Rough figures, taken from calculations and perturbed at random.

Approximate HSE06 puts the migration barrier (within the (0 0 1) plane) for Mo migration by the interstitial mechanism in SiC (P63mc, 4H, charge 0) (remark: The lowest form's or the saddle's largest moves, in the smaller cell and then in HSE06, add up to over 0.8 Å, so HSE06's value is less sure; If the spin changes on the way, to 2 unpaired electrons, the barrier in r2SCAN could be as low as 3.34 eV) at about 3.60 eV.
Question: For Ge in place of Al or Ga at the interface of Al0.25Ga0.75As on GaAs(001) (1.56×10¹⁴ per cm²), what is the segregation energy (from the interior of GaAs) in approximate HSE06? Answer: -0.01 eV.
[approximate HSE06] The binding energy (positive if they attract) (Ta_W(-1) + v_Se(0) → Ta_W–v_Se(-1)) for the complex formed by a tantalum atom occupying a tungsten lattice site and a missing selenium atom (TaW–VSe) in 2H-tungsten diselenide is about 0.03 eV.
Approximate r2SCAN | Sn in place of Al or Ga at the interface of AlN on GaN(0001) (2.85×10¹⁴ per cm²) | segregation energy (from the interior of AlN) | -0.25 eV
The approximate HSE06 result for the binding energy (positive if they attract) (between neutral defects) of the complex formed by a silicon atom occupying an aluminum lattice site and a silicon atom occupying an aluminum lattice site (SiAl–SiAl) in corundum (alumina) is 2.0 eV.
For diffusion of platinum-site molybdenum via platinum vacancies in fcc platinum (Fm3̄m), the approximate r2SCAN activation energy of diffusion is 3.26 eV.
Checked the approximate PBE0 binding energy (positive if they attract) (Mg_Si(-1) + F_i(-1) → Mg_Si–F_i(-2)) for Mg on Si's site next to interstitial F in alpha-quartz SiO2 (P3221) (remark: Mg_Si–F_i can rearrange into a lower defect; F_i can rearrange into a lower defect) and got 0.61 eV.
The migration barrier (in all three dimensions) obtained with approximate HSE06 for diffusion of tin-site scandium via tin vacancies in rutile tin dioxide (P4₂/mnm, charge state -5) (remark: r2SCAN's barrier changed by -0.33 eV from the smaller supercell to the larger, so it may not be converged in the cell's size; The guest and the vacancy have formal charges of one sign, so they may repel, and be kept together only by the definition) is about 2.7 eV.
The approximate HSE06 binding energy (positive if they attract) (between neutral defects) for Hf on Al's site next to Zn on Al's site in wurtzite AlN (P63mc) is about 4.45 eV.
If you need the binding energy (positive if they attract) (Fermi level at the valence band's top) for the complex formed by a fluorine atom occupying an oxygen lattice site and a fluorine atom occupying an oxygen lattice site (FO–FO) in wurtzite beryllium oxide, approximate HSE06 gives about -0.88 eV.
Here the activation energy of diffusion for diffusion of iridium-site copper via iridium vacancies in fcc iridium (Fm3̄m) is given by approximate r2SCAN as about 3.6 eV.
Our approximate r2SCAN estimate of the unrelaxed work of separation for the a-HfO₂–crystalline Mo₃Nb interface, with 7 interfacial O atoms per nm² (remark: a learned potential made the glass) is about 3.2 J/m².
Based on approximate r²SCAN+rVV10 with HSE06 band edges, the hole barrier from the lower sheet into the upper for monolayer MoSi₂N₄ stacked on monolayer BiTeCl (remark: this method failed a lab check: barrier for holes) is estimated at -0.6 eV.
The approximate r²SCAN+rVV10 with HSE06 band edges result for the conduction offset (film less substrate) of a film of P1̄ In₄Sn₃O₁₂(001) on R3m InSe(0001) is about -1.1 eV.
Turning to C on O's site next to Zr on Si's site in alpha-quartz SiO2 (P3221) (remark: the host may rearrange around C_O–Zr_Si(+1)), the approximate HSE06 transition level below conduction band (+1/0) amounts to about 4.90 eV.
The transition level above valence band (+1/0) for the complex formed by a lanthanum atom occupying a hafnium lattice site and a lanthanum atom occupying a hafnium lattice site (LaHf–LaHf) in monoclinic hafnium oxide (P2₁/c) (remark: the host may rearrange around La_Hf–La_Hf(+1); a lower state of La_Hf–La_Hf(+1) may be missing; the host may rearrange around La_Hf–La_Hf(0)), according to approximate r2SCAN, is about -0.3 eV.
The table lists the approximate HSE06 transition level above valence band (+2/+1) for a missing oxygen atom (VO) in ceria (CeO₂) (Fm3̄m) (remark: a lower state of v_O(+1) may be missing) as about 2.8 eV.
